Values estimated by a neural network for known or invented materials

CoGa6Ni2(031) slab (space group Immm, no. 71) by an ML model of the study of adsorption in HSE06+D4 (starting from r2SCAN's structures) -> ΔE_F* (HSE06+D4) -0.75 eV
Ce9Sc3Bi4Sb8 (space group Cmm2), (010) surface by ML-RPBE -> chlorine adsorption energy calculated with the RPBE functional -2.27 eV
In5RuV6(010) slab (space group Cmmm, no. 65) by ML-RPBE -> sulfur adsorption energy calculated with the RPBE functional -1.71 eV
CdO4Si2(410) slab (space group Pnma, no. 62) by ML-DFT (r2SCAN) -> OOH adsorption energy (r2SCAN) 3.15 eV
GdRh4B4 (space group P42/nmc), (101) surface by an ML model of the study of adsorption in HSE06+D4 (starting from r2SCAN's structures) -> ΔE_H* (HSE06+D4) -0.77 eV
BaLaTlTe3 (space group Pnma), (001) surface by ML-RPBE -> RPBE adsorption energy of CO -0.14 eV
CuBe2 (space group I4/mmm), (105) surface by ML-RPBE -> hydrogen adsorption energy calculated with the RPBE functional -0.40 eV
Mn5S7Sn2(112) slab (space group C2, no. 5) by ML-RPBE -> hydrogen adsorption energy calculated with the RPBE functional 0.28 eV
Al8C3N4(301) slab (space group I4/mcm, no. 140) by ML-RPBE -> sulfur adsorption energy calculated with the RPBE functional -1.48 eV
B6Mo2SiTi2(130) slab (space group Cmmm, no. 65) by ML-DFT (r2SCAN) -> meta-GGA (r2SCAN) adsorption energy for *H -0.78 eV
LaMgAgIn (space group F-43m), (110) surface by ML-DFT (r2SCAN) -> NH3 adsorption energy (r2SCAN) -0.93 eV
HfSnAs2 (space group I-42d), (110) surface by ML-DFT (r2SCAN) -> meta-GGA (r2SCAN) adsorption energy for *H -0.12 eV